ML estimates for real and hypothetical materials.

[ML-r2SCAN+rVV10] La10N3Se7 (C2/m): Drude plasma energy ħΩ_p = 2.66 eV
[ML-r²SCAN] Sr6Ir2Zn (Fmmm): Drude plasma energy ħΩ_p = 2.68 eV
[ML-r²SCAN] W3ReC4 (P-6m2): Drude plasma energy ħΩ_p = 4.48 eV
[ML-r2SCAN+rVV10] Sr2GaZn (R3m): Drude plasma energy ħΩ_p = 3.31 eV
[ML-r²SCAN] MgZrScPd9 (P-4m2): Drude plasma energy ħΩ_p = 4.10 eV
[ML-r²SCAN] Sc9Al2Cu3Si5 (P-4m2): Drude plasma energy ħΩ_p = 2.31 eV
[ML-r²SCAN] Y7ScSi16Sn8 (C2/m): Drude plasma energy ħΩ_p = 3.49 eV
[ML-r²SCAN] YHfRhPd (F-43m): Drude plasma energy ħΩ_p = 5.81 eV
[ML-r²SCAN] Y12Ni6BiSbTe2 (P63/mmc): Drude plasma energy ħΩ_p = 1.65 eV
[ML-r²SCAN] ScIn12Fe8Ni10Bi3 (P4/mmm): Drude plasma energy ħΩ_p = 3.17 eV
[ML-r²SCAN] Mn3Sn (P6_3/mmc): Drude plasma energy ħΩ_p = 2.91 eV
[ML-r²SCAN] Pb2RhIn (P6_3/mmc): Drude plasma energy ħΩ_p = 4.63 eV